According to ML-HSE06 hybrid DFT, Pd₃Bi₁₀Mn₄Mg₆La₂ (No. 17) has a predicted band gap E_g of 0.00 eV.
At the ML-HSE06 hybrid DFT level, InCuPt₂Ti₃Sb₂ (No. 44) shows a predicted band gap E_g of 1.00 eV.
At the ML-HSE06 hybrid DFT level, AlScZnMgS₅ (No. 11) shows a predicted band gap E_g of 2.54 eV.
According to ML-GW (G0W0@r2SCAN), C₁₄H₁₁NO₂ (No. 2) has a predicted band gap E_g of 4.37 eV.
At the ML-HSE06 hybrid DFT level, Mn₃O₂F₄ (No. 5) shows a predicted band gap E_g of 1.00 eV.
According to ML-HSE06 hybrid DFT, K2NbCl6 (P4/mnc) has a predicted band gap E_g of 1.49 eV.
According to ML-HSE06 hybrid DFT, Eu3BiNiTa3O13 (P31) has a predicted band gap E_g of 1.64 eV.
According to ML-HSE06 hybrid DFT, Ba3HfS5 (I4/mcm) has a predicted band gap E_g of 2.48 eV.